Estimated by a model fitted to DFT

According to ML-r2SCAN, interstitial N atoms in the -1 charge state in SiC in F-43m (3C) has a migration enthalpy of 2.34 eV.
At the ML-estimated HSE06 level, substitutional B on the Al sublattice paired with O at a N site in wurtzite AlN (remark: shallow levels aren't counted) shows a ε(+1/-1) − E_V of 5.05 eV.
According to estimated HSE06, the nearest-neighbour configuration of substitutional S on the O site and the V_O defect in anatase TiO2 in I41/amd has a neutral-state association energy of 0.28 eV.
According to surrogate HSE06, the nearest-neighbour pair of an interstitial Zn atom and C substituting for Zn in B4 ZnO has a binding energy (positive if they attract) (C_Zn(+2) + Zn_i(+2) → C_Zn–Zn_i(+4)) of -0.75 eV.
According to ML-HSE06, the first-neighbour pair formed by the Si_i defect and an interstitial N atom in diamond cubic Si in Fd-3m (remark: shallow levels aren't counted) has a CBM-referenced depth of ε(+1/-1) of 0.05 eV.
According to surrogate HSE06, the nearest-neighbour configuration of Ag substituting for Ga and Te substituting for O in β-Ga2O3 (remark: shallow levels aren't counted) has a +2/0 charge-state transition energy above the VBM of 1.76 eV.
According to surrogate HSE06, vanadium at an interstitial site complexed with Mo on the In site in bixbyite In2O3 in Ia-3, #206 has a binding energy (positive if they attract) (Fermi level at the conduction band's bottom) of 0.49 eV.
According to ML-estimated HSE06, P on S's site next to P on S's site in tungstenite (WS2) in P63/mmc has a complex binding energy for total charge 0 of 0.57 eV.
According to ML-estimated HSE06, the +2 state of Be atom at an interstitial site in ZrO2 in P42/nmc (tetragonal) has a migration barrier of 1.28 eV.
At the ML-predicted HSE06 level, the Cl_N-V_N pair in orthorhombic Si2N2O shows a binding energy (Fermi level at the conduction band's bottom) of -0.16 eV.
According to ML-HSE06, the Be_Hf-F_i pair in monoclinic HfO2 has an association energy for Be_Hf(0) + F_i(-1) → Be_Hf–F_i(-1) of 1.98 eV.
According to ML-estimated HSE06, the Nb-on-Al substitution as a nearest neighbour of a vacancy on the O sublattice in sapphire (Al2O3) has a fixed-charge binding energy (q = +2) of 0.94 eV.
At the ML-predicted HSE06 level, N at a site normally held by Se and one P atom in place of a host Se atom on neighbouring sites in bulk 2H-WSe2 (remark: shallow levels aren't counted) shows a +1/0 level relative to the VBM of 0.07 eV.
According to estimated HSE06, the B_La-C_i complex in hexagonal La2O3 in P-3m1 has a binding energy (positive if they attract) (Fermi level at the conduction band's bottom) of 1.35 eV.
At the ML-predicted HSE06 level, Cl_O bound to a nearest-neighbour O vacancy carrying total charge +3 in Y3Al5O12 in Ia-3d (garnet) shows a migration barrier of 1.91 eV.
According to ML-estimated HSE06, one Hf atom in place of a host Ga atom immediately neighbouring the H interstitial in hexagonal GaN (remark: shallow levels aren't counted) has a thermodynamic charge transition level (+2/0) from the valence band of 2.1 eV.
According to ML-predicted HSE, a defect pair of a F-for-As substitution and interstitial vanadium in zinc-blende GaAs in F-43m (remark: shallow levels aren't counted) has a charge-state transition level (0/-1) referenced to the VBM of 1.15 eV.
At the ML-estimated HSE06 level, N on C's site next to Si on C's site in C in Fd-3m shows a binding energy, neutral complex from neutral partners of 1 eV.
According to surrogate HSE06, the 1NN complex of substitutional Mg on the Sr site with the In-on-Ti substitution in tetragonal SrTiO3 has a binding energy for all-neutral constituents of 0.14 eV.
At the ML-predicted HSE06 level, substitutional Ca on the Ga site and the Hf-on-In substitution side by side in crystalline InGaZnO4, with Ga and Zn ordered in rows (remark: shallow levels aren't counted) shows a E(+1/0) − E_VBM of 0.28 eV.
According to surrogate r2SCAN, the -2 state of Ti on the Y site paired with a Y vacancy in YOF in R-3m (rhombohedral) has a kinetic barrier to long-range diffusion of 3.15 eV.
According to ML-predicted r2SCAN, chromium migration by the interstitial mechanism in BAs in F-43m (zinc-blende, charge +1) has a migration barrier of 2.06 eV.
According to ML-HSE06, the Zn-on-Ge substitution directly beside the Be interstitial in quartz-type GeO2 has an equilibrium binding energy at the conduction band's bottom of 1.8 eV.
According to ML-estimated r2SCAN, N migration by the interstitial mechanism in Co in P63/mmc (hcp) has a hopping barrier for long-range diffusion of 1.07 eV.
According to ML-estimated HSE06, the Co-on-Ge substitution and an empty Ge lattice site side by side in SiGe, ordered as zinc blende (the real alloy is random) has a neutral-state association energy of 0.68 eV.
At the ML-predicted HSE06 level, a C_i interstitial next to a Ni_i interstitial in bixbyite Y2O3 shows an equilibrium binding energy at mid-gap of 0.63 eV.
At the ML-predicted HSE06 level, mobile interstitial Zr with charge +4 in ZnS in F-43m (zinc-blende) shows a migration enthalpy of 1.93 eV.
At the estimated HSE06 level, substitutional scandium on the hafnium sublattice next to a nitrogen atom at an interstitial site in HfZrO4 in Pc (an ordered alloy) shows a binding energy (attraction positive) for Sc_Hf(-1) + N_i(+1) → Sc_Hf–N_i(0) of 0.45 eV.
According to estimated HSE06, Y on Sn's site next to interstitial Fe in α-SnO in P4/nmm (remark: shallow levels aren't counted) has a E_C − ε(+3/+2) of 0.35 eV.
At the ML-HSE06 level, C on interstitial sites in charge state +4 in zinc-blende CdTe shows a migration barrier of 1.38 eV.
According to ML-HSE06, hafnium on the silicon site paired with a Na_Si substitution in α-quartz SiO2 has a complex binding energy, Hf_Si(0) + Na_Si(+1) → Hf_Si–Na_Si(+1) of 1.25 eV.
According to ML-estimated HSE06, the nearest-neighbour configuration of Ca on the B sublattice and substitutional Mg on the B site in bulk hexagonal BN (remark: shallow levels aren't counted) has a depth of the 0/-1 level below the CBM of 3.05 eV.